# Predictions of a model fitted to DFT for possibly hypothetical materials (not first-principles results)

Calculations on a-InSbTeSe (atomic ratio In:Sb:Te:Se = 9:38:26:27) with ML-r2SCAN with HSE06's shift (remark: a learned potential made the glass; this method failed a lab check) yield an estimated Tauc gap of 0.77 eV.
With ML-r2SCAN+rVV10, we obtain for Nb(110) bonded to TaB(101) (CrB type) (remark: this method failed a lab check) a work of separation of 4.62 J/m².
With ML-r2SCAN+rVV10, we obtain for a (100)-oriented surface of Mn3 S5 Zr1 (#47) a surface energy of 0.68 J/m2.
Calculations on a-Ge–Ga–O (23.6 at.% Ge, 11.6 at.% Ga and 64.7 at.% O) with ML-r2SCAN+rVV10 (remark: a learned potential made the glass) yield a formation energy of -1.78 eV/atom.
Calculations on a (100)-oriented surface of Ga1 La1 Li1 Pd6 (#129) with ML-r²SCAN yield a work function of 3.96 eV.
With ML-r²SCAN, we obtain for Au1 Eu1 Mg2 Pd1 Sc1 (#62) an estimated band gap of 0.00 eV.
Calculations on a-B–Hf–Si–O (16.2 at.% B, 15.1 at.% Hf, 4.7 at.% Si and 64 at.% O) with ML-r2SCAN+rVV10 (remark: a learned potential made the glass) yield a Young's modulus of 83 GPa.
Calculations on As vacancy in HgGa4As4S (R3m) with ML-r2SCAN+rVV10 with HSE06 band edges (remark: further charges may be stable) yield a transition level above valence band (+1/0) of 0.54 eV.